Estimates, from a fitted model

Columns: ML-estimated maximum zone-centre phonon frequency [cm⁻¹]; ML-estimated Debye temperature [kelvin]; ML-estimated atomic volume [Å³]; ML-estimated formation enthalpy [eV/atom]
IF₃ 600 170 17.30 -1.3
Li2.52Mn3Co0.48O8 680 570 9.41 -2.0
Zr(WS₄)₂ (P2₁3, No. 198) 540 220 26.7 -0.79
Fe₄As₄O₁₅ 950 430 12.25 -1.5
Ba₂FeTeO₆ (P2₁/c, No. 14) 730 430 13.56 -2.3
Rb₃LaSi₃I₁₂Cl₆ 460 110 39.7 -1.2
Ca2NiTeO6 740 490 11.52 -2.3
SrAlGeF 370 330 20.0 -1.8
GaGe₂Ti₅ (I4/mcm, No. 140) 370 450 16.32 -0.63
PbCrS₄ 470 220 21.1 -0.53
RbLi₇Si₈ 560 420 19.62 -0.18
KLuO2 500 390 15.29 -3.1
Sc8Si11 420 560 17.16 -0.73
Mg₀.₈₉Cd₀.₁₁O 600 760 9.79 -2.9
CaIr₀.₂₅Rh₀.₇₅O₃ 670 440 11.33 -2.0
TaTlSe₃O₉ 930 250 15.78 -1.5
GaCoO₃ 710 570 9.30 -1.8
TaTiGaC 660 480 13.68 -0.72
Ta₀.₀₄Zr₀.₉₆B₂ 790 900 10.17 -1.1
B2I9Br3 700 100 38.0 -0.15
Mg2TiTe4 (Pnma) 310 200 28.3 -0.9
NiW₂C₂ 750 450 10.62 -0.06